Rough figures, taken from calculations and perturbed at random

According to approximate HSE06 hybrid DFT, C on N's site next to C on N's site in h-BN (P63/mmc) has a pairing energy for C_N (q = 0) + C_N (q = 0) -> (C_N–C_N) (q = 0) (positive = bound) of -0.16 eV.
According to approximate HSE06 hybrid DFT, Cl migration by the interstitial mechanism in CdTe (F-43m) (zinc-blende, charge +1) has a migration barrier in all three dimensions of 0.81 eV.
At the approximate HSE06 hybrid DFT level, In on Ga's site next to interstitial Li in wurtzite GaN (P63mc) shows a pairing energy for neutral pair from neutral constituents (positive = bound) of 0.37 eV.
At the approximate HSE06 hybrid DFT level, the N_O–Al_Y complex in C-type yttrium sesquioxide shows an ε(-/0) − E_v of 2.67 eV.
According to approximate HSE06 hybrid DFT, the Ga_Si–C_Si complex in 4H-carborundum has an ε(-/0) − E_v of 0.48 eV.
According to approximate HSE06 hybrid DFT, the V_O–V_Al complex in theta-aluminum(III) oxide (No. 12) has an ε(3-/2-) − E_v of 5.3 eV.
According to approximate HSE06 hybrid DFT, the Si_Ge–As_Ge complex in diamond-cubic germanium (No. 227) has a pairing energy for As_Ge (q = +1) + Si_Ge (q = 0) -> (As_Ge–Si_Ge) (q = +1) (positive = bound) of -0.12 eV.
At the approximate HSE06 hybrid DFT level, the Na_i–Zn_Si complex in c-elemental silicon (remark: at or just beyond a band edge in HSE06) shows an ε(0/+) − E_v of 0.22 eV.
At the approximate HSE06 hybrid DFT level, the W_Hf–La_Hf complex in monoclinic hafnium(IV) oxide (No. 14) shows a pairing energy for La_Hf (q = 0) + W_Hf (q = +2) -> (La_Hf–W_Hf) (q = +2) (positive = bound) of 0.13 eV.
At the approximate HSE06 hybrid DFT level, the Sr_Hf–Al_Hf complex in hafnium zirconate (No. 7) (modeled as an ordered alloy) (remark: the host may rearrange around Al_Hf–Sr_Hf(0)) shows a pairing energy for neutral pair from neutral constituents (positive = bound) of 1.09 eV.
According to approximate HSE06 hybrid DFT, P on Si's site next to a vacancy of O in α-quartz SiO2 (P3221) has a pairing energy for neutral pair from neutral constituents (positive = bound) of 1.34 eV.
According to approximate HSE06 hybrid DFT, the Sn_Zn–In_Zn complex in zincite (zinc monoxide) has a pairing energy for In_Zn (q = +1) + Sn_Zn (q = +2) -> (In_Zn–Sn_Zn) (q = +3) (positive = bound) of -0.59 eV.
According to approximate HSE06 hybrid DFT, the O_i–H_i complex in A-lanthanum sesquioxide has an ε(-/+) − E_v of 1.86 eV.
At the approximate HSE06 hybrid DFT level, the F_O–Be_Ga complex in β-gallium sesquioxide shows a pairing energy for Be_Ga (q = 0) + F_O (q = +1) -> (Be_Ga–F_O) (q = +1) (positive = bound) of 0.09 eV.
According to approximate HSE06 hybrid DFT, C on Si's site next to a vacancy of N in β-Si3N4 (P63/m) (remark: C_Si–v_N can rearrange into a lower defect) has an ε(-/0) − E_v of 3.68 eV.
At the approximate HSE06 hybrid DFT level, the Y_Zr–P_Si complex in zirconium(IV) silicate (No. 141) shows a pairing energy for P_Si (q = +1) + Y_Zr (q = 0) -> (P_Si–Y_Zr) (q = +1) (positive = bound) of 0 eV.